{"formula": "barium manganese chromium oxide (Ba3Mn2Cr3O14)", "sg": "R-3m", "case": "neutral V_O, in the oxygen-rich limit", "xc": "ML-r2SCAN+U", "formation energy [eV]": 2.2}